ML-HSE06 predicts that orthorhombic Ac$_3$O$_4$I (#24) has an estimated smallest same-k valence-to-conduction gap with SOC of 4.2 eV. ML-r2SCAN+rVV10 predicts that trigonal InGeSe$_3$ (#162) has an estimated smallest same-k valence-to-conduction gap with SOC of 1.3 eV. ML-r2SCAN+rVV10 predicts that monoclinic K$_2$ThTe$_3$ (#12) has an estimated smallest same-k valence-to-conduction gap with SOC of 2.1 eV. ML-HSE06 gives Bi2ScAlO6 (P21/c) an estimated smallest same-k valence-to-conduction gap with SOC of 3.3 eV. ML-HSE06 predicts that orthorhombic Se$_3$TeSi$_2$ (#72) has an estimated smallest same-k valence-to-conduction gap with SOC of 1.8 eV. ML-r2SCAN+rVV10 predicts that rhombohedral Na$_2$TlPuCl$_6$ (#146) has an estimated smallest same-k valence-to-conduction gap with SOC of 1.1 eV. ML-HSE06 predicts that tetragonal Sr$_3$PbBr$_4$F$_4$ (#99) has an estimated smallest same-k valence-to-conduction gap with SOC of 4.4 eV. ML-r2SCAN predicts that monoclinic Ba$_3$GaN$_3$HF (#9) has an estimated smallest same-k valence-to-conduction gap with SOC of 1.9 eV. ML-r2SCAN predicts that Sr2LuNbO6 (P21/c) has an estimated smallest same-k valence-to-conduction gap with SOC of 3.7 eV. ML-GW (G0W0@r2SCAN) predicts that trigonal CdBe$_3$Se$_4$ (#156) has an estimated smallest same-k valence-to-conduction gap with SOC of 3.5 eV. ML-r2SCAN predicts that monoclinic K$_2$Pb$_2$MgO$_6$ (#12) has an estimated smallest same-k valence-to-conduction gap with SOC of 2.1 eV. ML-HSE06 gives orthorhombic ZrTeS$_4$ (#31) an estimated smallest same-k valence-to-conduction gap with SOC of 1.4 eV. ML-r2SCAN predicts that the lithium manganese sodium fluoride LiMnNaF6 (P312, No. 149) has an estimated smallest same-k valence-to-conduction gap with SOC of 3.8 eV. ML-r2SCAN+rVV10 predicts that rhombohedral Cs$_4$ZnBi$_2$ (#166) has an estimated smallest same-k valence-to-conduction gap with SOC of 0.7 eV. ML-GW (G0W0@r2SCAN) gives trigonal AlNbO$_4$ (aluminum niobate) (#152) an estimated smallest same-k valence-to-conduction gap with SOC of 7.8 eV. ML-GW (G0W0@r2SCAN) predicts that monoclinic Sr$_2$ZrO$_4$ (#12) has an estimated smallest same-k valence-to-conduction gap with SOC of 5.7 eV.